Approximate values from a learned model for materials that may not exist:

Sc2Ca3O6 [#139], Vac_Sc^0, at the Sc-rich extreme; ML-r2SCAN meta-GGA; formation energy 12.02 eV
V2Te3 [#11], Va_V^0, at the V-rich extreme; ML-r2SCAN meta-GGA; formation energy 1.61 eV
Cr5Sb6 [#193], Vac_Sb^0, at the Sb-rich extreme; ML-r2SCAN meta-GGA; formation energy 1.62 eV
Mo4Cu5Si [P-1], neutral Cu vacancy, Cu-rich; ML-r2SCAN meta-GGA; formation energy 1.21 eV
Ag3NbO4 [C2/c], neutral Nb vacancy, Nb-rich; ML-r2SCAN meta-GGA; formation energy 12.02 eV
YPtNi3 [I4mm], neutral Y vacancy, Y-rich; ML-r2SCAN meta-GGA; formation energy 4.73 eV
MnZn3In2 [P4/mmm], neutral Zn vacancy, Zn-rich; ML-r2SCAN meta-GGA; formation energy 0.16 eV
TaIO4F2 [P-1], neutral O vacancy, O-rich; ML-r2SCAN meta-GGA; formation energy 2.21 eV
Sn3As3O10 [#119], Vac_O^0, at the O-rich extreme; ML-r2SCAN meta-GGA; formation energy 1.61 eV
SnMnZn2O6 [#7], Vac_Zn^0, at the Zn-rich extreme; ML-r2SCAN+U; formation energy 5.96 eV
hafnium oxide (HfO2) [#14], Vac_Hf^0, at the Hf-rich extreme; ML-r2SCAN meta-GGA; formation energy 15.87 eV
NpLaN3 [#167], Vac_Np^0, at the Np-rich extreme; ML-r2SCAN meta-GGA; formation energy 9.54 eV